cubic TiZn3 in Pm-3m, #221
functional: ML-r2SCAN
intrinsic resistivity at 300 K: 23.0 uOhm cm

monoclinic Ta6Nb3Sn4Sb4 in P21, #4
functional: ML-r2SCAN
intrinsic resistivity at 300 K: 80 uOhm cm

hexagonal CaPd5 in P6/mmm, #191
functional: ML-r2SCAN
intrinsic resistivity at 300 K: 19.9 uOhm cm

monoclinic Mg14Zr3AlCu7Pt3 in Cm, #8
functional: ML-r2SCAN
intrinsic resistivity at 300 K: 42.3 uOhm cm

orthorhombic NbAlAs in Pnma, #62
functional: ML-r2SCAN
intrinsic resistivity at 300 K: 47 uOhm cm

Si4Sn3Ge6PdRh7 in Im-3m
functional: ML-r2SCAN
intrinsic resistivity at 300 K: 44.9 uOhm cm

monoclinic Zr3Ti13CoN6 in Pm, #6
functional: ML-r2SCAN
intrinsic resistivity at 300 K: 74 uOhm cm

U4Hf3P8 in R-3m
functional: ML-r2SCAN
intrinsic resistivity at 300 K: 48 uOhm cm

trigonal Ta4CN3 in P3m1, #156
functional: ML-r2SCAN
intrinsic resistivity at 300 K: 30.8 uOhm cm

tetragonal HoPdSb2 in P4/nmm, #129
functional: ML-r2SCAN
intrinsic resistivity at 300 K: 47 uOhm cm

trigonal Bi2ZrN2 in P-3m1, #164
functional: ML-r2SCAN
intrinsic resistivity at 300 K: 22.0 uOhm cm

YHf4C5 in I4/m
functional: ML-r2SCAN
intrinsic resistivity at 300 K: 11.9 uOhm cm

orthorhombic AuZn2 in Imma, #74
functional: ML-r2SCAN
intrinsic resistivity at 300 K: 9.6 uOhm cm

rhombohedral Ta4Ti6V4N9 in R-3m, #166
functional: ML-PBEsol
intrinsic resistivity at 300 K: 40.4 uOhm cm

PrUAlTlNi in P-62m
functional: ML-PBEsol
intrinsic resistivity at 300 K: 141 uOhm cm

monoclinic CaAu8Al2 in C2/m, #12
functional: ML-PBEsol + SOC
intrinsic resistivity at 300 K: 18.1 uOhm cm

tetragonal Pd5HgBi in P4/mmm, #123
functional: ML-r2SCAN
intrinsic resistivity at 300 K: 8.6 uOhm cm

monoclinic CaAs2 in P21/m, #11
functional: ML-PBEsol + SOC
intrinsic resistivity at 300 K: 99 uOhm cm

ScSbTe in I4/mmm
functional: ML-PBEsol
intrinsic resistivity at 300 K: 25.9 uOhm cm

ZrIr3 in Pm-3m
functional: ML-r2SCAN
intrinsic resistivity at 300 K: 10.1 uOhm cm

cubic Laves phase ZrNi2
functional: ML-r2SCAN
intrinsic resistivity at 300 K: 44.9 uOhm cm

hexagonal MgRh6Sb4 in P-6m2, #187
functional: ML-PBEsol
intrinsic resistivity at 300 K: 57 uOhm cm

rhombohedral Ga2Nb9Ag8 in R-3m, #166
functional: ML-r2SCAN
intrinsic resistivity at 300 K: 40.6 uOhm cm

cubic HfRu in Fm-3m, #225
functional: ML-PBEsol
intrinsic resistivity at 300 K: 5.2 uOhm cm

Sc8ZnC4 in C2/m
functional: ML-r2SCAN
intrinsic resistivity at 300 K: 99 uOhm cm

orthorhombic La3Bi5Sb2TeSe8 in Cmmm, #65
functional: ML-PBEsol
intrinsic resistivity at 300 K: 62 uOhm cm

Y12Ga3BN4 in Pnnm
functional: ML-r2SCAN
intrinsic resistivity at 300 K: 108 uOhm cm

hexagonal TlBi2 in P6/mmm, #191
functional: ML-PBEsol + SOC
intrinsic resistivity at 300 K: 40.7 uOhm cm

orthorhombic Mg3Mo2Rh4 in Amm2, #38
functional: ML-r2SCAN
intrinsic resistivity at 300 K: 34.4 uOhm cm

monoclinic K2AgMg in P21/c, #14
functional: ML-r2SCAN
intrinsic resistivity at 300 K: 28.0 uOhm cm

PmCu4As in Imm2
functional: ML-PBEsol
intrinsic resistivity at 300 K: 23.3 uOhm cm

Sc2Cu6P5 in I4/mmm
functional: ML-r2SCAN
intrinsic resistivity at 300 K: 31.9 uOhm cm